* ReCd gate on Al2O3: ML-r2SCAN (remark: a learned potential made the glass) rigid work of separation 0.64 J/m2
* AlAu on amorphous ZrO2: ML-r2SCAN (remark: a learned potential made the glass) rigid work of separation 2.04 J/m2
* crystalline Mo3Tl on amorphous Al2O3: ML-r2SCAN (remark: a learned potential made the glass) rigid work of separation 1.32 J/m2
* ZrSi3 gate on ZrO2: ML-r2SCAN (remark: a learned potential made the glass) rigid work of separation 1.78 J/m2
* Ag3Zr gate on Al2O3: ML-r2SCAN (remark: a learned potential made the glass) rigid work of separation 0.94 J/m2
* CdIr gate on SiO2: ML-r2SCAN (remark: a learned potential made the glass) rigid work of separation 0.29 J/m2
* crystalline AgIr gate on HfO2: ML-r2SCAN (remark: a learned potential made the glass) rigid work of separation 1.09 J/m2
* AuNb gate on HfO2: ML-r2SCAN (remark: a learned potential made the glass) rigid work of separation 1.44 J/m2